Machine-learning estimates, not calculations

Calculations on vacancy-mediated N diffusion in ZrO2 [P42/nmc] (tetragonal, on O's site, paired with a vacancy of O, charge +3) with ML-estimated r2SCAN yield a migration barrier of 1.04 eV.
With ML-predicted HSE06, we obtain for As on the O site next to K at a Zn site in InGaZnO4 [P2/m] (an ordered alloy) a pair binding energy (As_O(-1) + K_Zn(-1) → As_O–K_Zn(-2)) of -0.39 eV.